These calculated values have been blurred a little, so none is exact

| Formula | Case | Method | Remark | Result |
|---|---|---|---|---|
| hexagonal La2O3 | Hf on La's site next to N on O's site | approximate HSE06 | a level of Hf_La–N_O(-1) may be missing; a level of Hf_La(0) may be missing | defect-pair binding energy for Hf_La(0) + N_O(-1) → Hf_La–N_O(-1) 0.06 eV |
| α-quartz SiO2 | substitutional N on the O sublattice next to a vacancy on the O site | approximate HSE06 | N_O–v_O(+2) has rearranged away from the named sites | binding energy of the complex formed via N_O(0) + v_O(+2) → N_O–v_O(+2) 0.69 eV |
| α-Al2O3 | C_Al substitutional defect directly beside a single La atom replacing Al | approximate HSE06 | - | binding energy (positive if they attract) (C_Al(+1) + La_Al(+1) → C_Al–La_Al(+2)) 1.22 eV |
| monoclinic HfO2 | complex of one Mg atom in place of a host Hf atom and W substituting for Hf at nearest-neighbour separation | approximate HSE06 | - | reaction energy gain for Mg_Hf(-2) + W_Hf(+1) → Mg_Hf–W_Hf(-1) 0.89 eV |